# Learned estimates of DFT results for materials that may not exist (not calculations)

| Formula | Method | Minimum interfacial distance [Å] |
|---|---|---|
| Cu2CdSnTe4(001) (I-42m)/SiO2(10-11) (P3_221), fit 2 | ML-r2SCAN+rVV10 | 1.9 |